Hf7Zr7Nb8Ga3B44 (space group Pbam) by ML-DFT-r2SCAN => phonon-limited resistivity at 300 K 20.6 μΩ cm
orthorhombic Sc2In3BC8 (space group Imma, No. 74) by ML-DFT-PBEsol => phonon-limited resistivity at 300 K 19.6 μΩ cm